Throughout this document, values are a machine-learned model's estimates of what the named functional would produce, not calculations or measurements. Some random noise has been added.

Checked the surrogate r2SCAN relaxed separation work (lower of the values for leaving the impurity on the film or on the substrate) for an overlayer of Os(0001) on β-gallia-type Ga$_{2}$O$_{3}$(100) with 0.62 ML of nitrogen at the buried interface (remark: not checked against measurements) and got about 0.1 J/m2.
Estimated binding energy (positive if they attract) (between neutral defects) for a pair made of Zr at the Sc position and As at the Sc position in cubic Sc2O3 (No. 206) (surrogate HSE06): 0.9 eV.
This section concerns a single hafnium atom replacing Mo in the first coordination shell of titanium at a site normally held by Mo in single-layer MoSe$_{2}$, whose pairing energy (isolated neutral defects minus neutral pair, positive if bound) in surrogate HSE06 is 0.7 eV.
The surrogate r2SCAN prediction for the relaxed interfacial work of separation of the Ru(0001)/Ti-terminated PbTiO$_{3}$(100) interface after the addition of carbon at a dose of 9.2e14 cm^-2 (remark: not checked against measurements) is 1.3 J/m2.
Our surrogate HSE06 estimate of the E_bind (neutral pair from neutral constituents, energy released on pairing) for carbon at the oxygen position neighboring scandium in an interstitial position (C_{O}–Scᵢ) in quartz-type germania is 4.29 eV.
Q: What is the surrogate HSE06 binding energy (positive if they attract) (between neutral defects) for a Nb atom occupying a B lattice site complexed with a Ta atom occupying a B lattice site (Nb_B–Ta_B) in h-boron nitride (P6₃/mmc)? A: about 1.8 eV.
Question: For the interface between Y(0001) and tetragonal zirconia-type ZrO$_{2}$(001) containing 12.7 atoms/nm² of sulfur (remark: this method failed a lab check: a work of adhesion's change between two substrates), what is the work of separation (relaxed, with the impurity staying on whichever surface gives the lower energy) in surrogate r2SCAN+rVV10? Answer: 1.3 J/m2.
Evaluating the interface segregation energy for zinc occupying one Si site at the interface that Si(100) forms with NbNi$_{3}$ (remark: an idealized interface) with surrogate r2SCAN gives -1.8 eV.
Our surrogate r2SCAN estimate of the segregation energy (minimum dopant energy over interface sites minus its energy within the semiconductor) for an interstitial manganese atom at the plane of contact between Ta$_{0.8}$Zr$_{0.2}$O$_{2.4}$ and SiGe$_{3}$(001) (remark: an idealized interface; a learned potential made the glass) is -1.20 eV.
The surrogate r2SCAN prediction for the relaxed work of separation (impurity left on the energetically preferred surface) of Mo(110) on Mo$_{2}$N(001) with 7.4e14 boron atoms per square centimetre trapped beneath the film (remark: not checked against measurements) is 3.9 J/m2.
In this work, the binding energy (positive if they attract) (between neutral defects) for a pair made of a Br-for-O substitution and a B interstitial (Br_{O}–B_{i}) in beta-Ga2O3 at the surrogate HSE06 level is about -1.7 eV.
With the surrogate HSE06 functional, the E_bind (neutral pair from neutral constituents, positive if bound) for a vacancy–Y defect pair (V(O)–Y(La)) in hexagonal La2O3 (#164) works out to about 0.58 eV.
With surrogate HSE06, the E<sub>bind</sub> (positive = bound) for neutral pair from neutral constituents for a defect pair of gold at an interstitial site and copper at an interstitial site in silicon-I is about 0.8 eV.
Question: For TiN(001) on LaPO$_{4}$(010) with an amount of titanium equivalent to 1/2 ML where the two meet (remark: this method failed a lab check: a work of adhesion's change between two substrates), what is the separation energy per unit area (after relaxation, impurity kept on the side that minimizes the energy) in surrogate r2SCAN+rVV10? Answer: about 1.1 J/m2.
Question: For the defect in diamond-cubic Ge made by adding the Ti_i defect to a vacancy whose nearest neighbours include four In, what is the interstitial trapping energy (energy before capture minus energy after, neutral charge states throughout) in surrogate HSE06? Answer: 1.58 eV.
The interface segregation energy (referenced to the dopant inside the semiconductor, negative if the best interface site attracts it) obtained with surrogate r2SCAN for one manganese atom in an interstitial position at the interface between Nb$_{3}$Ge and Ge(110) (remark: an idealized interface) is -3.1 eV.
According to surrogate r2SCAN, the dopant segregation energy for the silver interstitial located at the Si(111)/CaGe$_{2}$ boundary (remark: an idealized interface) equals -0.7 eV.
